Machine-learning estimates, not calculations

We ran ML-estimated r2SCAN+rVV10 on TiW(100) [bcc (100)] on top of Tm(0001) and found that its work of separation is 3.19 J/m².
When a Cr(110)/aluminium diboride-type ScB<sub>2</sub>(10−11) stack is calculated with ML-estimated r2SCAN+rVV10 (remark: this method has passed no lab check, and failed one on pairs that react), the work of separation is 3.72 J/m².
We ran ML-estimated r2SCAN+rVV10 on BaAg<sub>5</sub>(0001) on top of TiN(100) and found that its work of separation is 1.23 J/m².
When Sr<sub>3</sub>SiO(010) on top of NaF(100) is calculated with ML-estimated r2SCAN+rVV10, the work of separation is 0.5 J/m².